Properties predicted by machine learning for known or invented materials.

ML-r2SCAN run on Ti3BiTe in P21/m, (001) slab finished: r²SCAN adsorption energy of COOH = -2.0 eV
ML-r2SCAN run on RuAu3 in Pm-3m, (111) slab finished: r²SCAN adsorption energy of OH = 0.2 eV
ML-RPBE run on La4PtSi3 in Pmm2, (010) surface finished: RPBE adsorption energy of H = -0.6 eV
ML-RPBE run on CsTc3N6 in P41, (110) slab finished: RPBE adsorption energy of O = 0.6 eV
an ML model of the study of adsorption in HSE06+D4 (starting from r2SCAN's structures) run on La3Pt8Zn in R3m, (11-20) surface finished: HSE06-D4 adsorption energy of CO = -2.1 eV
ML-RPBE run on Ca9Ta10O30 in P-1, (100) slab finished: RPBE adsorption energy of O = -2.0 eV
ML-BEEF-vdW, on RPBE's structures run on Ti3BeN in Cmcm, (130) slab finished: E_ads(H) from BEEF-vdW = -1.1 eV
an ML model of the study of adsorption in HSE06+D4 (starting from r2SCAN's structures) run on TiPd3In2 in P4/mmm, (105) slab finished: energy change on sulfur adsorption using the HSE06 hybrid functional with Grimme's D4 dispersion = -2.4 eV